Estimates only: a machine-learned model predicted what each named method would give, and no value below is a calculation or measurement. Some random noise has been added.

Going by ML-HSE06 hybrid DFT, the binding energy E$_{b}$ (energy cost of separating the pair) for neutral defects for a B–Cu defect pair ($\mathrm{B_{i}}$–$\mathrm{Cu_{i}}$) in cadmium telluride (CdTe) should be 1.68 eV.
Using ML-HSE06 hybrid DFT, we find that the complex binding energy (neutral defects, energy released on pairing) for a rhenium–chromium defect pair ($\mathrm{Re_{C}}$–$\mathrm{Cr_{i}}$) in diamond (carbon) is about 4.81 eV.
Evaluating the complex binding energy (> 0 is attractive) for neutral defects for Y_Ge-H_O in rutile germanium oxide (P42/mnm) with ML-HSE06 hybrid DFT gives 1.1 eV.
The segregation energy (best interface site versus semiconductor bulk, negative values favour pile-up) that ML-r2SCAN meta-GGA assigns to the selenium-on-Si substitution at the interface between Zr3Cu4Si2 (relaxed from COD 1539121) and Si (110) (remark: an idealized interface) is -2.49 eV.
Q: What is the ML-r2SCAN meta-GGA segregation energy (final minus initial energy as the dopant leaves the semiconductor interior for the best interface site) for interstitial palladium where RhGa (relaxed from COD 1540930) meets Si (111) (remark: an idealized interface)? A: -1.5 eV.
Note on an added scandium atom on top of the layer adjacent to tungsten at a site normally held by Te in single-layer MoTe2: binding energy (separated minus paired, all defects neutral) with ML-HSE06 hybrid DFT is 1.89 eV.
Evaluating the relaxed film-substrate work of separation for Cd (0001) on TiO2-terminated cubic perovskite-type BaTiO3 (001) with hydrogen at an areal density of 11.6 nm^-2 where the two meet (remark: this method failed a lab check: a work of adhesion's change between two substrates) with ML-r²SCAN+rVV10 gives 0.47 J/m².
Note that the ML-HSE06 hybrid DFT incremental interstitial binding energy for the defect in Si-I made by adding one scandium atom in an interstitial position to the As3V complex (remark: all defects neutral) is 3.3 eV.
Q: What is the ML-r2SCAN meta-GGA segregation energy (negative when the best interface site is more stable than a site inside the semiconductor) for a single manganese interstitial at the plane of contact between TiAl3 (D022) and Ge (111) (remark: an idealized interface)? A: -2.7 eV.
Question: For the La_Ge–Te_Ge center in diamond-cubic germanium (Fd-3m), what is the binding energy (positive if they attract) (between neutral defects) in ML-HSE06 hybrid DFT? Answer: 2.26 eV.
At the ML-HSE06 hybrid DFT level, the E$_{bind}$ (energy cost of separating the pair) for neutral pair from neutral constituents for Nb on Si's site next to Zn on Si's site in zinc-blende SiGe (F-43m, an ordered alloy) is about 1.05 eV.
If you need the full dissociation energy (cost of separating the cluster into a vacancy and individual dopants, all neutral) for the vacancy-dopant cluster Be3AsV in Ge, ML-HSE06 hybrid DFT gives 3.60 eV.
At the ML-r²SCAN+rVV10 level, the relaxed work of adhesion for the Au (111)/Ta-terminated ε-Fe2N-type Ta2N (10-11) interface after the addition of 9.9e14 atoms/cm² of silicon (remark: this method has passed no lab check, and failed one on pairs that react) is 2.1 J/m².
In ML-HSE06 hybrid DFT, the binding energy of the complex (neutral pair from neutral constituents, energy released on pairing) associated with bismuth substituting for silicon paired with hafnium in an interstitial position (Bi_{Si}–Hf_{i}) in zincblende SiGe (long-range-ordered alloy) is about 0.2 eV.
The ML-HSE06 hybrid DFT E_bind for neutral pair from neutral constituents (positive = bound) for Ru_Si–Cd_Si in zinc blende SiGe (F-43m, ordered alloy) is 0.7 eV.
